{"compound": "amorphous Se-S-P (31 at.% S and 4 at.% P, balance Se)", "method": "ML-r²SCAN", "remark": "a learned potential made the glass", "static dielectric constant": 6.77}
{"compound": "amorphous Te-Si-Ge (19 at.% Si and 12 at.% Ge, balance Te)", "method": "ML-r²SCAN", "remark": "a learned potential made the glass", "static dielectric constant": 15.5}
{"compound": "amorphous Ge25Te53S22", "method": "ML-r²SCAN", "remark": "a learned potential made the glass", "static dielectric constant": 18.4}
{"compound": "amorphous Ge35Te48Se17", "method": "ML-r²SCAN", "remark": "a learned potential made the glass", "static dielectric constant": 21.2}
{"compound": "amorphous W-Sn-Te-S (26 at.% Sn, 26 at.% Te and 20 at.% S, balance W)", "method": "ML-r²SCAN", "remark": "a learned potential made the glass", "static dielectric constant": 24.2}
{"compound": "amorphous tantalum zirconium gallium zinc oxide (Ta0.32Zr0.25Ga0.25Zn0.18O1.855)", "method": "ML-r²SCAN", "remark": "a learned potential made the glass", "static dielectric constant": 17.4}
{"compound": "amorphous (Hf0.62Zr0.27Si0.11)O2", "method": "ML-r²SCAN", "remark": "a learned potential made the glass", "static dielectric constant": 18.3}
{"compound": "amorphous Te-Ge-As (34 at.% Ge and 19 at.% As, balance Te)", "method": "ML-r²SCAN", "remark": "a learned potential made the glass", "static dielectric constant": 23.8}
{"compound": "amorphous aluminum boron tungsten oxide (Al0.45B0.36W0.19O1.785)", "method": "ML-r²SCAN", "remark": "a learned potential made the glass", "static dielectric constant": 6.45}
{"compound": "amorphous Zr10Sb5S85", "method": "ML-r²SCAN", "remark": "a learned potential made the glass", "static dielectric constant": 8.3}
{"compound": "amorphous tin silicon indium oxide (Sn0.72Si0.22In0.06O1.97)", "method": "ML-r²SCAN", "remark": "a learned potential made the glass", "static dielectric constant": 12.2}
{"compound": "amorphous Nb43Ti28Ge24Si5 oxide", "method": "ML-r²SCAN", "remark": "a learned potential made the glass", "static dielectric constant": 16.7}